Machine-learning estimates, not calculations

crystal	space group	case	method	migration barrier [eV]
hexagonal beryllia	P6<sub>3</sub>mc, no. 186	Au<sub>i</sub> diffusion, wurtzite, singly negative	surrogate hybrid DFT (HSE06)	1.14
cubic germanium	Fd-3m, no. 227	Sn–vacancy pair moving on the Ge sublattice, diamond-cubic, doubly negative	surrogate DFT (r2SCAN)	1.14
orthorhombic hafnia	Pca2<sub>1</sub>, no. 29	Au<sub>i</sub> diffusion, polar orthorhombic, singly positive	ML-predicted DFT (r2SCAN)	1.2
hexagonal zinc(II) oxide	P6<sub>3</sub>mc, no. 186	Ru<sub>i</sub> diffusion, wurtzite, singly positive	ML-predicted DFT (r2SCAN)	0.85
hexagonal silicon carbide	P6<sub>3</sub>mc, no. 186	S–vacancy pair moving on the C sublattice, 4H, net charge 0	estimated DFT (r2SCAN)	3.62
tetragonal InGaAs<sub>2</sub>	P-4m2, no. 115	H<sub>i</sub> diffusion, ordered zinc-blende, singly negative	ML-estimated DFT (r2SCAN)	0.74
tetragonal titania	I4<sub>1</sub>/amd, no. 141	Ga<sub>i</sub> diffusion, anatase, singly positive	ML-predicted DFT (r2SCAN)	0.91
cubic cadmium telluride	F-43m, no. 216	N–vacancy pair moving on the Te sublattice, zinc-blende, singly positive	ML-DFT (r2SCAN)	1.51
cubic silicon	Fd-3m, no. 227	Sb<sub>i</sub> diffusion, diamond-cubic, net charge 0	surrogate hybrid DFT (HSE06)	0.79
hexagonal aluminum nitride	P6<sub>3</sub>mc, no. 186	Fe–vacancy pair moving on the Al sublattice, wurtzite, doubly negative	estimated DFT (r2SCAN)	2.58
LaAlO3	R-3c	Ge migration by the interstitial mechanism, rhombohedral, charge -2	surrogate hybrid DFT (HSE06)	1.26
tetragonal zirconium orthosilicate	I4<sub>1</sub>/amd, no. 141	Ga<sub>i</sub> diffusion, zircon-type, triply positive	ML-DFT (r2SCAN)	0.3
GaAs	F-43m	Ag migration by the interstitial mechanism, zinc-blende, charge +2	ML-hybrid DFT (HSE06)	0.42